Output of a DFT surrogate (not simulated directly):

[ML-r²SCAN] Mo6HfErRb5O24 [R-3c, No. 167]: modulus of rigidity (G) = 15.5 GPa
[ML-r²SCAN] molybdenum aluminum germanide Mo4AlGe [P4/mcc, No. 124]: modulus of rigidity (G) = 116 GPa